Within ML-r2SCAN+rVV10, the Ta$_2$Pd$_3$Te$_5$ homobilayer (remark: this method failed a lab check) is found to have a work of separation of 0.355 J/m².
Li2La4Au2C13 (C2/c) was studied in ML-GW (G0W0 from r2SCAN), where its predicted band gap equals 1.34 eV.
Within an ML model of a dielectric-dependent hybrid with spin–orbit coupling, the junction between β-Ga$_{1.25}$Al$_{0.75}$O$_3$ and β-AlGaO$_3$, ($\bar{2}$01) orientation, at the in-plane lattice constant of β-Al$_{0.75}$In$_{0.25}$GaO$_3$ (remark: this method failed a lab check) is found to have an electron barrier from the first layer into the second of 0.25 eV.
Ba4Tb3In2Cu3GeS15 (P1) was studied in ML-r²SCAN, where its bulk modulus equals 53 GPa.
Within ML-r2SCAN+rVV10, non-crystalline tin-germanium-tellurium-selenium (9 at.% Sn, 34 at.% Ge, 12 at.% Te and 45 at.% Se) (remark: a learned potential made the glass) is found to have a Young's modulus of 24.4 GPa.
The (101) surface plane of cesium titanium telluride Cs$_4$TiTe$_4$ (I$\bar{4}$2m, tetragonal) was studied in ML-r²SCAN, where its ionization energy equals 3.71 eV.
Within ML-r2SCAN with HSE06 band edges, ZnO(000$\bar{1}$) with a PtGa$_2$ overlayer (remark: this method failed a lab check) is found to have an electron barrier of 0.18 eV.
Within ML-r2SCAN+rVV10, intermetallic Ba$_2$MgBi$_2$ (Cmc2$_1$, orthorhombic) (T/K = 300) is found to have an isotopically pure lattice thermal conductivity of 1.51 W/(m K).
β-Al0.75Ga1.25O3/β-Al0.75In0.5Ga0.75O3 on β-Ga2O3(010) was studied in an ML model of a dielectric-dependent hybrid with spin–orbit coupling (remark: this method failed a lab check), where its electron barrier from the first layer into the second equals -0.82 eV.
The (010) surface of NaLa2AlTe5 (P-1) was studied in ML-r²SCAN, where its surface energy equals 0.29 J/m2.
Within ML-r2SCAN with HSE06 band edges, AlGaAs$_2$(001) with a RuB$_2$ overlayer (remark: this method failed a lab check) is found to have an electron barrier of 0.87 eV.
the VNd$_7$O$_4$S$_8$(100) surface (Pbam, orthorhombic) was studied in ML-r²SCAN, where its surface energy equals 0.87 J/m2.
HgCsSI (P2$_1$/m, monoclinic) was studied in ML-r2SCAN+rVV10, where its hole mass equals 1.57 m_e.
the lutetium oxide Lu$_4$O$_5$ (Pbca, orthorhombic) was studied in ML-r2SCAN and HSE06, where its electronic permittivity equals 5.21.
Within ML-r²SCAN, Ca2TaN3 (Cmcm) is found to have a hole mass of 0.76 m_e.
Within ML-HSE06, the point defect Al$_{Ge}$ in ordered MgGeAs$_{1.5}$P$_{0.5}$ (C2, monoclinic) (remark: further charges may be stable) is found to have a transition level above valence band (0/-1) of 0.02 eV.